Properties predicted by machine learning for known or invented materials (not first-principles results)

With ML-r²SCAN, we obtain for WNi on amorphous HfSiO4 (remark: a learned potential made the glass) a work of separation with slabs frozen at the interface geometry of 1.28 J m-2.
Calculations on V3Mg on amorphous Al2O3 with ML-r²SCAN (remark: a learned potential made the glass) yield a work of separation with slabs frozen at the interface geometry of 1.94 J m-2.
With ML-r²SCAN, we obtain for the largely disordered SnRu/ZrO₂ interface, with 2 O/nm² at the interface (remark: a learned potential made the glass) a work of separation with slabs frozen at the interface geometry of 1.81 J m-2.
Calculations on crystalline PdHf on amorphous Al2O3 with 4.5 O/nm² between them with ML-r²SCAN (remark: a learned potential made the glass) yield a work of separation with slabs frozen at the interface geometry of 3.47 J m-2.
With ML-r²SCAN, we obtain for the crystalline HfNbC₂/HfO₂ interface (remark: a learned potential made the glass) a work of separation with slabs frozen at the interface geometry of 1.90 J m-2.
Calculations on the Fe₃Bi/Al₂O₃ interface with ML-r²SCAN (remark: a learned potential made the glass) yield a work of separation with slabs frozen at the interface geometry of 0.17 J m-2.
With ML-r²SCAN, we obtain for the crystalline Zr₃W/ZrO₂ interface (remark: a learned potential made the glass) a work of separation with slabs frozen at the interface geometry of 4.16 J m-2.
Calculations on the ScCo/HfO₂ interface with ML-r²SCAN (remark: a learned potential made the glass) yield a work of separation with slabs frozen at the interface geometry of 3.65 J m-2.
With ML-r²SCAN, we obtain for the Ti₃Ba/SiO₂ interface (remark: a learned potential made the glass) a work of separation with slabs frozen at the interface geometry of 2.38 J m-2.
With ML-r²SCAN, we obtain for Tl3Ni on amorphous Al2O3 (remark: a learned potential made the glass) a work of separation with slabs frozen at the interface geometry of 0.28 J m-2.
Calculations on the crystalline MoV/Al₂O₃ interface with ML-r²SCAN (remark: a learned potential made the glass) yield a work of separation with slabs frozen at the interface geometry of 2.75 J m-2.
Calculations on the Zn₃Ta/Al₂O₃ interface with ML-r²SCAN (remark: a learned potential made the glass) yield a work of separation with slabs frozen at the interface geometry of 0.92 J m-2.
With ML-r²SCAN, we obtain for the BaRu/HfO₂ interface (remark: a learned potential made the glass) a work of separation with slabs frozen at the interface geometry of 2.08 J m-2.
With ML-r²SCAN, we obtain for largely disordered Zr3Rh on amorphous HfSiO4 with 7 O/nm² between them (remark: a learned potential made the glass) a work of separation with slabs frozen at the interface geometry of 2.53 J m-2.
Calculations on the crystalline Ta₃MoN₄/Al₂O₃ interface with ML-r²SCAN (remark: a learned potential made the glass) yield a work of separation with slabs frozen at the interface geometry of 1.06 J m-2.
With ML-r²SCAN, we obtain for V3Si on amorphous Al2O3 with 7 O/nm² between them (remark: a learned potential made the glass) a work of separation with slabs frozen at the interface geometry of 2.11 J m-2.